AgInCd6TiZr2 [P4/mmm, #123]
functional: ML-r2SCAN
bulk modulus: 88 GPa

TaW4Mo5 [P4/mmm]
functional: ML-r2SCAN
bulk modulus: 286 GPa